Approximate values: calculated results with some random noise added.

Entry for a-Ti0.50Si0.50/Si (contact sample 1, dopant: B_Si, plane 4, site 4, NN: 4 Si): approximate HSE06 + spin-orbit coupling change in electron Schottky barrier height = about 0.52 eV.
We report the approximate r²SCAN (VASP, relaxed) change in electron Schottky barrier height for a-Ti0.33Si0.67/Si (contact sample 1, dopant: Al_Si, plane 2, site 3, NN: 4 Si) as 0.02 eV.
For Sb in a void of the film (site 2, with 4 Zr and 5 Si as neighbours) at a contact of amorphous Zr0.50Si0.50 on Si, sample 2, the change in electron Schottky barrier height expected from approximate HSE06 + spin-orbit coupling is 0.07 eV.
Entry for In for Si in plane 1 (site 1, with 1 Ge and 3 Si as neighbours) at a contact of amorphous Ti0.33(Si,Ge)0.67 on Si0.5Ge0.5, sample 3: approximate r²SCAN (VASP, relaxed, spin orbit: False) change in electron Schottky barrier height = about 0.13 eV.
For reference, the approximate HSE06 + spin-orbit coupling change in electron Schottky barrier height for a-Zr0.50Si0.50/Si (contact sample 1, dopant: Al_Si, plane 2, site 3, NN: 4 Si) is about 0.2 eV.
The approximate HSE06 + spin-orbit coupling data give the change in electron Schottky barrier height for P substituting for Ge in an amorphous Ti0.50(Si,Ge)0.50 contact film on Si0.5Ge0.5 (sample 6, site 6, 5 Ti and 2 Si neighbors) as 0.15 eV.
The change in electron Schottky barrier height for a-Ti0.50Si0.50/Si (contact sample 9, dopant: Al_Si, plane 4, site 4, NN: 4 Si), according to approximate HSE06 + spin-orbit coupling, is about 0.74 eV.
For sample 3 of the Si/amorphous Ni0.50Si0.50 junction with Si replaced by B at site 1 of the film (neighbour shell of 1 Ni and 3 Si), the change in electron Schottky barrier height expected from approximate HSE06 + spin-orbit coupling is about 0.11 eV.
The entry for S for Si in the film (site 15, with 6 Ti and 2 Si as neighbours) at a contact of amorphous Ti0.50Si0.50 on Si, wide sample 8 records the approximate r²SCAN (VASP, relaxed) change in electron Schottky barrier height as about 0.17 eV.
